These calculated values have been blurred a little, so none is exact

crystal & symmetry & system & functional & remark & result \\
\hline
CdTe & F-43m & N migration by the interstitial mechanism, zinc-blende, charge +1, unpaired electrons: 2 & approximate r²SCAN & - & 3D migration barrier 1.42 eV \\
wurtzite BeO & P6₃mc & interstitial Ar (Arᵢ) diffusion, q=0 & approximate r²SCAN & - & 3D migration barrier 1.18 eV \\
4H-CSi & P6₃mc & C–P complex (Cᵢ–P_Si) & approximate HSE & - & charge-state transition level (3+/2+) under the CBM 2.94 eV \\
beta-Si3N4 & P63/m & B on Si's site next to Hf on Si's site & approximate HSE & - & E_bind ((B_Si-Hf_Si)⁰ formed from B_Si⁰ + Hf_Si⁰, > 0 is attractive) 0.25 eV \\
ZrSiO4 & I41/amd & vacancy of O next to a vacancy of Zr & approximate HSE & v_O–v_Zr(-4) may not be converged; v_Zr(-4) may not be converged & E_bind ((V_O-V_Zr)⁴⁻ formed from V_O⁰ + V_Zr⁴⁻, > 0 is attractive) 0.77 eV \\
β-Ga₂O₃ & C2/m & Sn–Mg complex (Sn_Ga–Mg_Ga) & approximate HSE & - & E_bind (Fermi level in the middle of the gap, > 0 is attractive) -0.07 eV \\
monoclinic HfO₂ & P2₁/c & F–Sr complex (Fᵢ–Sr_Hf) & approximate HSE & Sr_Hf–F_i(0) can rearrange into a lower defect; the host may rearrange around Sr_Hf–F_i(0); Sr_Hf–F_i can rearrange into a lower defect; the host may rearrange around Sr_Hf(+2); F_i(+1) can rearrange into a lower defect; F_i can rearrange into a lower defect & E_bind (Fermi level at the host's own trapped hole's level, > 0 is attractive) 0.74 eV \\
In2O3 & Ia-3 & Co migration by the interstitial mechanism, bixbyite, charge +3 & approximate r²SCAN & At the highest saddle the closed shell isn't the lowest electronic state; If the spin changes on the way, to 2 unpaired electrons, the barrier in r2SCAN in the smaller cell could be as low as 1.27 eV; If the spin changes on the way, to 4 unpaired electrons, the barrier in r2SCAN could be as low as 1.04 eV; If the spin changes on the way, to 4 unpaired electrons, the barrier in HSE06 could be as low as 0.83 eV & 3D migration barrier 1.84 eV \\
wurtzite AlN & - & vacancy–Be complex (V_Al–Be_Al) & approximate HSE & Be_Al–v_Al can rearrange into a lower defect & charge-state transition level (-/2-) referenced to the VBM 2.3 eV \\
hexagonal La₂O₃ & - & Y–Hf complex (Y_La–Hf_La) & approximate HSE & - & charge-state transition level (+/0) referenced to the VBM 5.06 eV \\
GaAs & F-43m & Se migration by the vacancy mechanism, zinc-blende, on As's site, paired with a vacancy of As, charge +2 & approximate r²SCAN & The guest and the vacancy have formal charges of one sign, so they may repel, and be kept together only by the definition & 3D migration barrier 2.41 eV \\
hexagonal GaN & - & Be–Al complex (Beᵢ–Al_Ga) & approximate HSE & - & E_bind (Fermi level at the valence band maximum, > 0 is attractive) 0.4 eV \\